Estimates for ideal, clean interfaces

With estimated r2SCAN+rVV10, we obtain for R-3m RbSmSe2(0001) on Fd-3m Si(111) an ideal work of separation (W$_{sep}$) of 0.42 J/m^2. Calculations on Fm$\bar{3}$m Al(111) grown on Fm$\bar{3}$m LiI(110) with estimated r2SCAN+rVV10 (remark: this method failed a lab check: work of separation) yield an ideal work of separation (W$_{sep}$) of 0.29 J/m^2.